{"formula": "Be16Ge15BiAs32", "sg": "#81", "xc": "ML-r2SCAN meta-GGA", "ωp [eV]": 1.91}
{"formula": "Mg4CuAg2Os", "sg": "I4mm", "xc": "ML-r2SCAN meta-GGA", "plasma energy ħω_p (r2SCAN) [eV]": 5.19}
{"formula": "Ba3Hg4", "sg": "#71", "xc": "ML-r2SCAN meta-GGA", "ωp [eV]": 2.94}
{"formula": "Mn4Sb2SeS", "sg": "#119", "xc": "ML-r2SCAN meta-GGA", "ωp [eV]": 2.12}
{"formula": "MgPd6Si4", "sg": "P-6m2", "xc": "ML-r2SCAN meta-GGA", "ωp [eV]": 3.77}
{"formula": "Sc8In5Ga5Cu4Ru2", "sg": "#65", "xc": "ML-r2SCAN meta-GGA", "ωp [eV]": 2.40}
{"formula": "LuNiN2", "sg": "Amm2", "xc": "ML-r2SCAN meta-GGA", "ωp [eV]": 3.25}
{"formula": "Mg3Pd2AgIn3", "sg": "#189", "xc": "ML-r2SCAN meta-GGA", "ωp [eV]": 5.57}
{"formula": "Zr5Ni5Se9S6", "sg": "Pnma", "xc": "ML-r2SCAN meta-GGA", "ωp [eV]": 0.74}
{"formula": "CuTiRuIn", "sg": "#47", "xc": "ML-r2SCAN meta-GGA", "ωp [eV]": 3.80}
{"formula": "Ca2AuZn4As3", "sg": "P-4m2", "xc": "ML-r2SCAN meta-GGA", "ωp [eV]": 3.46}
{"formula": "CaPd2Ge2", "sg": "#129", "xc": "ML-r2SCAN meta-GGA", "ωp [eV]": 5.18}